## Ba7Zn3Ni2As8Pt2 in Immm
ML-r²SCAN+rVV10 results
bulk modulus B: 60 GPa

## GaRh4Zn3 in P-62m
ML-DFT (r2SCAN) results
Drude plasma energy ħΩ_p: 5.56 eV